Q: What does ML-DFT-r2SCAN give for TiSnY$_{4}$Al$_{2}$ (P4/mmm)?
A: The formation energy is -0.44 eV/atom.

Q: What does ML-HSE06 + SOC give for the junction between Zn$_{0.375}$Cd$_{0.625}$S$_{0.0625}$Se$_{0.9375}$ and Al$_{0.125}$Ga$_{0.875}$As$_{0.5}$Sb$_{0.5}$ grown on InP(001) (remark: this method failed a lab check)?
A: The electron barrier from the first layer into the second is 0.46 eV.

Task: estimate the ML-DFT-HSE06 result for the (101) surface of CaMoS4 (I41/amd) (from the bulk band edges).
Answer: ionization potential 6.17 eV

Q: What does ML-DFT-r2SCAN give for the (10$\bar{1}$2) surface of ScGa$_{2}$Ge$_{2}$ (P$\bar{3}$m1)?
A: The surface energy is 0.61 J/m2.

Q: What does ML-r²SCAN+rVV10 give for Li$_{2}$Rh$_{3}$Sn (P$\bar{3}$m1)?
A: The plasma frequency is 6.32 eV.

Q: What does ML-DFT-r2SCAN give for KRbLi$_{3}$B$_{5}$O$_{10}$ (P$\bar{1}$)?
A: The bulk modulus is 44.6 GPa.

Task: estimate the ML-DFT-r2SCAN result for the (31$\bar{1}$) surface of Y$_{3}$MoN$_{4}$ (C2/m).
Answer: surface energy 1.10 J/m2

Q: What does ML-DFT-r2SCAN give for K$_{2}$RuNa$_{3}$O$_{11}$ (P1)?
A: The shear modulus is 12.9 GPa.

Task: estimate the ML-r²SCAN+rVV10 result for bilayer MgCl2 (remark: this method failed a lab check).
Answer: work of separation 0.168 J/m²

Task: estimate the ML-r²SCANh result for MgSr7O8 (P3m1).
Answer: formation energy -2.87 eV/atom

Task: estimate the ML-DD-RSH-CAM result for an antimony vacancy in Rb$_{3}$Li$_{3}$Sb$_{2}$ (R$\bar{3}$m) (remark: further charges may be stable).
Answer: transition level above valence band (+1/0) 2.01 eV

Q: What does ML-r²SCAN+rVV10 on a learned potential's paths give for $\mathrm{Y_{i}}$ migration in YTe$_{3}$ (Cmcm) (path: the easiest)?
A: The migration barrier is 0.68 eV.

Q: What does ML-r²SCAN+rVV10 give for indium tungsten gallium zinc oxide glass (W/(In+W+Ga+Zn) = 0.21, Ga/(In+W+Ga+Zn) = 0.12, Zn/(In+W+Ga+Zn) = 0.05) (remark: a learned potential made the glass)?
A: The Young's modulus is 89 GPa.

Task: estimate the ML-DFT-HSE06 result for Sr$_{2}$MnPtS$_{6}$ (P2$_{1}$/c).
Answer: predicted band gap 0.76 eV

Q: What does ML-r²SCAN with HSE06's shift give for amorphous Si81Al12Zr7 oxynitride with 50% N (remark: a learned potential made the glass; this method failed a lab check)?
A: The predicted Tauc gap is 3.95 eV.

Task: estimate the ML-DFT-r2SCAN result for amorphous Co27Fe51B22 (remark: a learned potential made the glass).
Answer: density 7.63 g/cm³

Task: estimate the ML model of a learned potential result for SiAlTaON glass (21.6 at.% Si, 9.8 at.% Al, 6.4 at.% Ta, 38.5 at.% O and 23.6 at.% N).
Answer: density 3.84 g/cm³

Task: estimate the ML-r²SCAN+rVV10 with HSE06 band edges result for monoclinic TiS$_{3}$(001) on HgTe(11$\bar{2}$0) (P6$_{3}$mc).
Answer: valence offset (film less substrate) -0.68 eV

Q: What does ML-r²SCAN+rVV10 give for the (110) surface of Sr$_{4}$HfP$_{4}$H$_{8}$C$_{4}$N$_{4}$ (P$\bar{1}$)?
A: The surface energy is 0.47 J/m2.

Task: estimate the ML-DFT-r2SCAN result for ScN4 (P4/mbm).
Answer: shear modulus 32.6 GPa

Task: estimate the ML-r²SCAN+rVV10 with HSE06 band edges result for single-layer HfS$_{2}$ on a PdTe$_{2}$ electrode (remark: this method failed a lab check).
Answer: electron barrier 0.29 eV

Task: estimate the ML-DFT-PBEsol result for Be$_{7}$In$_{14}$Cu$_{5}$Pt$_{6}$W$_{8}$ (P1).
Answer: formation energy -0.14 eV/atom

Q: What does ML-r²SCAN with HSE06 band edges give for substitutional magnesium on the scandium site in ScTaO$_{4}$ (Pnc2) (remark: further charges may be stable)?
A: The transition level above valence band (+1/0) is 0.77 eV.

Task: estimate the ML-HSE06 + SOC result for the junction between Zn$_{0.1875}$Cd$_{0.125}$Mg$_{0.6875}$S$_{0.75}$Se$_{0.25}$ and GaSb grown on InP(001) (remark: this method failed a lab check).
Answer: hole barrier from the first layer into the second -2.44 eV

Q: What does ML-r²SCAN with HSE06 band edges give for interstitial O in CaZr(PO4)2 (I-4m2) (in the growth that favours it most) (remark: further charges may be stable)?
A: The formation energy with Fermi level in mid gap is 3.57 eV.

Q: What does ML-r²SCAN with hybrid band edges give for the amorphous Tm$_{0.5}$Ga$_{0.5}$O$_{0.91}$N$_{0.39}$/GaN heterojunction (remark: a learned potential made the glass; this method failed a lab check; 4f levels left out)?
A: The electron barrier is 0.67 eV.

Task: estimate the ML-DFT-r2SCAN result for PtTa on amorphous Al2O3 (remark: a learned potential made the glass).
Answer: unrelaxed work of separation 2.43 J/m²

Task: estimate the ML-DFT-HSE06 result for SiLaON glass (35.3 at.% Si, 2.7 at.% La, 37.3 at.% O and 24.8 at.% N) (remark: a learned potential made the glass).
Answer: predicted gap with tail states 4.39 eV

Task: estimate the ML-r²SCAN+rVV10 result for single-layer GeSe on a NiAl(110) electrode.
Answer: unrelaxed work of separation 1.50 J/m²

Task: estimate the ML-DFT-r2SCAN result for the (510) surface of Mg$_{2}$PBr (P4$_{2}$/n).
Answer: surface energy 0.46 J/m2

Task: estimate the ML-r²SCAN+rVV10 result for Pd(001) on SnO2-ended BaSnO3(001) (cubic perovskite structure) (remark: this method failed a lab check).
Answer: work of separation 1.84 J/m²

Q: What does ML-r²SCAN+rVV10 give for tungsten phosphorus lanthanum oxide glass (P/(W+P+La) = 0.27, La/(W+P+La) = 0.25) (remark: a learned potential made the glass)?
A: The formation energy is -2.65 eV/atom.